crystal & space group & case & method & ionization energy [eV] \\
\hline
Cr3O8 & C2/m & (100)-oriented surface, from the bulk band edges & ML-HSE06 & 8.9 \\
CaP4O11 & P2_1/c & (102)-oriented surface, from the bulk band edges & ML-HSE06 & 9.8 \\
NaH6TeO6F & R3 & (0001) surface, from the bulk band edges & ML-r²SCAN+rVV10 & 7.4 \\
calcium magnesium disilicate (CaMgSi2O6) & C2/c & (110)-oriented surface, from the bulk band edges & ML-r2SCAN & 7.8 \\
Mg4ZnTe5 & R3m & (02-21)-oriented surface, from the bulk band edges & ML-r²SCAN+rVV10 & 6.0 \\
Al6SnO11 & C2/m & (201)-oriented surface, from the bulk band edges & ML-HSE06 & 9.5 \\
zinc diphosphide (ZnP2) & C2/c & (001)-oriented surface, from the bulk band edges & ML-r2SCAN & 4.8 \\
C6H8O5 & P2/c & (110)-oriented surface, from the bulk band edges & ML-HSE06 & 7.4 \\